Rough figures, taken from calculations and perturbed at random

Compound  Symmetry  Case  Theory  Complex binding energy for total charge +2 [eV]
monoclinic HfO2  P21/c  nearest-neighbor pair of Sr replacing a Hf atom and S replacing an O atom  approximate HSE06  2.61